formula & space group & functional & remark & result \\
\hline
amorphous Al36B30Ni24Zr10 oxide & - & ML-r²SCAN with HSE06's shift & a learned potential made the glass; this method failed a lab check & predicted optical band gap (Tauc) 5.03 eV \\
Na₃CaSb₂ & #12 & ML-DFT (r2SCAN) & - & CBM effective mass 0.53 mₑ \\
CoMoTeO₆ & #18 & ML-r²SCAN+U & without LO-TO splitting & highest phonon wavenumber at q = 0 (without LO–TO splitting) 950 1/cm \\
BaCd₂As₂ & #164 & ML-hybrid DFT (HSE06) & - & high-frequency relative permittivity 11.0 \\